Surrogate-model predictions

Formula, Functional, Work of separation (WoS) [J m⁻²]
orthorhombic GeS(100)/trigonal BaMg2P2(0001) interface, ML-predicted r2SCAN+rVV10, 0.62
cubic DyH2(111)/tetragonal Ni2B(211) interface, ML-predicted r2SCAN+rVV10, 2.75
cubic Na(110)/cubic ThTe(111) interface, ML-predicted r2SCAN+rVV10, 0.61
hexagonal BN(0001)/tetragonal Ca2ZnN2(110) interface, ML-predicted r2SCAN+rVV10, 0.26
trigonal SrGeTeO6(11-22)/cubic AlSb(111)A interface, ML-predicted r2SCAN+rVV10, 2.15
Pm-3m LuPd(110) on P21/m MoTe2(001), ML-predicted r2SCAN+rVV10, 1.46
cubic LaSb(100)/tetragonal Nb3Si(100) interface, ML-predicted r2SCAN+rVV10, 1.92
cubic Cu(100)/orthorhombic Pd3B(010) interface, ML-predicted r2SCAN+rVV10, 3.09